ML-DFT (r2SCAN) predicts that Hf3Be2GaC (Fd-3m) has a phonon-limited resistivity at 300 K of 134 μΩ cm.
ML-DFT (r2SCAN) predicts that La8In4Si9Ag3Ir12 (Cm, monoclinic) has a phonon-limited resistivity at 300 K of 84 μΩ cm.
ML-DFT (r2SCAN) gives Nb4Ge3Pd5Au6 (P4/mmm, tetragonal) a phonon-limited resistivity at 300 K of 37.1 μΩ cm.
ML-DFT (r2SCAN) gives ZrTi3Fe4 (P4/mmm, tetragonal) a phonon-limited resistivity at 300 K of 11.8 μΩ cm.
ML-DFT (r2SCAN) gives HoRhIn5 (P4/mmm, tetragonal) a phonon-limited resistivity at 300 K of 13.6 μΩ cm.
ML-DFT (r2SCAN) predicts that Sr2CaAg3 (P-3m1, trigonal) has a phonon-limited resistivity at 300 K of 19.1 μΩ cm.
ML-PBEsol + SOC gives MnCd (Pm-3m, cubic) a phonon-limited resistivity at 300 K of 14.9 μΩ cm.
ML-DFT (r2SCAN) predicts that TbNiSi2 (Cmcm) has a phonon-limited resistivity at 300 K of 17.9 μΩ cm.
ML-DFT (r2SCAN) predicts that Nb2Ni3Si5 (Ibam) has a phonon-limited resistivity at 300 K of 38.3 μΩ cm.
ML-DFT (r2SCAN) gives S2CBi (P63/mmc, hexagonal) a phonon-limited resistivity at 300 K of 47 μΩ cm.
ML-DFT (r2SCAN) predicts that Ca3La3Pd4 (Amm2, orthorhombic) has a phonon-limited resistivity at 300 K of 100 μΩ cm.
ML-DFT (r2SCAN) predicts that Ni3MgZn4 (I4/mmm) has a phonon-limited resistivity at 300 K of 6.8 μΩ cm.